Estimates, from a fitted model

Columns: ML-estimated bulk modulus K [GPa]; ML-estimated melting point [K]
In6P3Ir7O30 181 1500
B1.88SiAs0.12Mo5 (I4/mcm) 274 2500
chromium germanide (CrGe2) 118 1200
Hf0.96Zr0.04O2 (P21/c) 194 2900
Pd2O (palladium(I) oxide) 171 1400
GeS3 13.8 670
As0.15Ru0.85 (P63/mmc) 269 2000
MnW3 intermetallic 302 2600
Ce2Si2.5Al0.5O2.7N4.3 151 2100
nickel silicide (Ni4Si5) 164 1300
titanium aluminum manganese carbide (Ti3Al1.07Mn0.03C1.8) 160 2400
RePtCoFe intermetallic (P63/mmc) 261 1800
Nb2C (diniobium carbide) 236 2800
Sn0.84Sb0.16Au 80 700
TaH (tantalum monohydride) 201 1700
LaCu5 intermetallic 93 1200
LiGaCl4 (lithium tetrachlorogallate) 13.7 490
Tb0.05Gd0.95 intermetallic (P63/mmc) 38.2 1500
Hf2InSeN3 152 2100
HfP2PdO8 63 1400
Rb3Sb4F15 (P21/c) 17.7 610
SrIr2O6 105 1500
samarium bismuth iridium oxide (Sm1.93Bi0.07Ir2O7) 199 1900
BaMg(SiO3)2 80 1700